Rough figures, taken from calculations and perturbed at random.

Checked the approximate r²SCAN E_mig for 3D diffusion for vacancy-assisted diffusion of substitutional nitrogen on carbon sites in 3C-silicon carbide (F-43m, q = +2, unpaired electrons: 1) and got 4.54 eV.
The predicted E_mig for 3D diffusion for interstitial manganese (Mn_i) diffusion in diamond-cubic carbon (Fd-3m, q = 0, unpaired electrons: 1) (remark: If the spin changes on the way, to 3 unpaired electrons, the barrier in r2SCAN could be as low as 1.38 eV; If the spin changes on the way, to 3 unpaired electrons, the barrier in HSE06 could be as low as 0.82 eV), using approximate r²SCAN, is about 1.74 eV.
If you need the E_mig for 3D diffusion for interstitial ruthenium (Ru_i) diffusion in zincblende gallium(III) phosphide (F-43m, q = 0, unpaired electrons: 2), approximate r²SCAN gives 0.32 eV.
Q: What is the approximate r²SCAN 2D migration barrier in the (0 0 1) plane for interstitial beryllium (Be_i) diffusion in hexagonal boron nitride (P6_3/mmc, q = +2)? A: about 0.58 eV.
For the E_mig for 3D diffusion for vacancy-assisted diffusion of substitutional nitrogen on oxygen sites in bixbyite yttrium(III) oxide (Ia-3, q = +1), the approximate r²SCAN value is about 1.36 eV.
In this work, the E_mig for 3D diffusion for Na migration by the vacancy mechanism in MgO (Fm-3m, rock-salt, on Mg's site, paired with a vacancy of Mg, charge -3) (remark: The guest and the vacancy have formal charges of one sign, so they may repel, and be kept together only by the definition) at the approximate HSE06 level is 1.88 eV.
Checked the approximate HSE06 migration energy along [0 0 1] for interstitial zirconium (Zr_i) diffusion in α-quartz germanium oxide (P3_121, q = +4) and got about 1.4 eV.
For interstitial gold (Au_i) diffusion in orthorhombic yttrium trifluoride (Pnma, q = -1), the E_mig for 3D diffusion expected from approximate HSE06 is 1.06 eV.
Turning to interstitial palladium (Pd_i) diffusion in zircon-type hafnium orthosilicate (I4_1/amd, q = +2), the approximate r²SCAN migration energy along [0 0 1] amounts to 0.85 eV.
We consider interstitial oxygen (O_i) diffusion in 4H-silicon carbide (P6_3mc, q = 0), for which the approximate r²SCAN 2D migration barrier in the (0 0 1) plane is about 3.2 eV.
The approximate HSE06 prediction for the 2D migration barrier in the (0 0 1) plane of interstitial nickel (Ni_i) diffusion in bulk 2H-tungsten disulphide (P6_3/mmc, q = 0) is 1.49 eV.
